ML-hybrid DFT (HSE06) gives cubic BaLu$_2$O$_4$ (Fd$\bar{3}$m) an estimated bandgap of 4.47 eV.

ML-r²SCAN with HSE06 band edges gives Ga$_2$AsSb(001) with an YTe overlayer (remark: this method failed a lab check) an electron Schottky barrier of 0.03 eV.

an ML model of a dielectric-dependent hybrid + spin-orbit coupling predicts that the SrTiO$_3$/K$_{0.5}$Ag$_{0.5}$NbO$_3$ heterojunction on SrHf$_{0.75}$Sn$_{0.25}$O$_3$(001) (remark: this method failed a lab check) has a conduction band offset (K$_{0.5}$Ag$_{0.5}$NbO$_3$ relative to SrTiO$_3$) of -0.50 eV.

ML-hybrid DFT (HSE06) gives a Br-for-O substitution (BrO) in trigonal Ba$_5$O$_9$Pt$_2$ (P321) (remark: further charges may be stable) an E(+/0) - E$_{VBM}$ of 1.64 eV.

ML-r²SCAN+rVV10 predicts that the orthorhombic Ag$_2$HfSSe$_2$(130) surface (Cmc2$_1$) has an ionization energy of 5.81 eV.

ML-hybrid DFT (HSE06) predicts that hexagonal HfO$_7$Sb$_2$ (P6$_3$/m) has an E$_{form}$ of -1.91 eV atom⁻¹.

ML-r²SCAN+rVV10 with HSE06 band edges gives the As vacancy (VAs) in orthorhombic AsGeTe (Pnna) (under the most favorable growth conditions for the defect) (remark: further charges may be stable) a formation energy for E$_F$ in the middle of the band gap of 1.61 eV.

ML-r²SCAN+rVV10 with HSE06 band edges predicts that monolayer ZrS3 on HfSiS (remark: this method failed a lab check) has an electron Schottky barrier of 0.19 eV.

ML-r²SCAN+rVV10 with HSE06 band edges predicts that orthorhombic SrCaGe(100) on top of cubic SrZrO$_3$(100) has a valence band offset (SrCaGe relative to SrZrO$_3$) of 3.82 eV.

ML-HSE06 + spin-orbit coupling predicts that the GaAs/In$_{0.6875}$Ga$_{0.3125}$As$_{0.0625}$P$_{0.9375}$ heterojunction on Al$_{0.5}$Ga$_{0.5}$P(110) (remark: this method failed a lab check) has a valence band offset (GaAs relative to In$_{0.6875}$Ga$_{0.3125}$As$_{0.0625}$P$_{0.9375}$) of 0.32 eV.

ML-hybrid DFT (HSE06) gives triclinic Br$_6$HLiPb (P1) an estimated bandgap of 1.86 eV.

ML-r²SCAN+D3 gives amorphous Si10As11S79 (remark: a learned potential made the glass) an estimated bandgap without tail states of 2.44 eV.